ML estimates for real and hypothetical materials.

| Compound | Space group | Case | Theory | Remark | Result |
|---|---|---|---|---|---|
| Al<sub>0.75</sub>In<sub>0.25</sub>N/ZnO interface (substrate: Al<sub>0.625</sub>Ga<sub>0.375</sub>N(0001)) | - | - | ML-HSE06 + spin-orbit coupling | this method failed a lab check | barrier height for electrons going from In<sub>0.25</sub>Al<sub>0.75</sub>N to ZnO -0.44 eV |
| La<sub>8</sub>In<sub>2</sub>FeCuSn<sub>3</sub>Rh<sub>4</sub> | P-4m2 | - | ML-r²SCAN | - | E<sub>form</sub> -0.67 eV/atom |
| SrCa<sub>2</sub>CuF<sub>8</sub> (strontium calcium copper fluoride) | P-1 | - | ML-r²SCAN | without LO-TO splitting | highest Γ-point phonon frequency 490 1/cm |
| amorphous Se<sub>43</sub>Te<sub>42</sub>Ge<sub>15</sub> | - | - | ML-r2SCAN+D3 | a learned potential made the glass | formation energy -0.01 eV/atom |
| Zr<sub>9</sub>Ga<sub>8</sub>GeSi<sub>8</sub>Bi | P3m1 | - | ML-GGA-PBEsol | - | bulk modulus K 116 GPa |
| Ga<sub>4</sub>Ni<sub>3</sub>Pd<sub>9</sub> intermetallic | Pm-3m | one palladium and one gallium atom with their lattice sites swapped, charge: 0 | ML-r²SCAN | - | defect formation energy E<sub>form</sub> of a closely spaced antisite pair 0.88 eV |
| amorphous B<sub>0.5</sub>Si<sub>0.5</sub>O<sub>0.93</sub>N<sub>0.55</sub> | - | - | ML-r2SCAN+rVV10 | a learned potential made the glass | density 2.21 g cm⁻³ |
| NaSr<sub>4</sub>Ga<sub>2</sub>B<sub>8</sub>O<sub>18</sub>Cl<sub>3</sub> | P4<sub>2</sub>nm | - | ML-r²SCAN | - | electronic contribution to the dielectric constant 2.75 |